ML-r2SCAN gives amorphous Ge45In55 (remark: a learned potential made the glass) an ε(0) of 27.0.
ML-r2SCAN gives amorphous 23.5Al₂O₃–40.7ZrO₂–35.8SiO₂ (mol%) (remark: a learned potential made the glass) an ε(0) of 10.6.
ML-r2SCAN predicts that a-Sc₀.₆₁Hf₀.₃₄Al₀.₀₅O₀.₇₁₇N₀.₆₃₆ (remark: a learned potential made the glass) has an ε(0) of 23.5.
ML-r2SCAN predicts that a-Ge₄₄Sn₁₁Se₂₈Te₁₇ (remark: a learned potential made the glass) has an ε(0) of 31.0.
ML-r2SCAN gives amorphous 54.2In₂O₃–33.3SnO₂–12.5Al₂O₃ (mol%) (remark: a learned potential made the glass) an ε(0) of 15.0.
ML-r2SCAN gives amorphous Ti42Nb25Ge24Al9 oxide (remark: a learned potential made the glass) an ε(0) of 17.3.
ML-r2SCAN gives amorphous 71SnO₂–21.5ZnO–7.5Ga₂O₃ (mol%) (remark: a learned potential made the glass) an ε(0) of 14.3.
ML-r2SCAN predicts that a-Sb₃₁In₁₂Te₄₃Se₁₄ (remark: a learned potential made the glass) has an ε(0) of 38.1.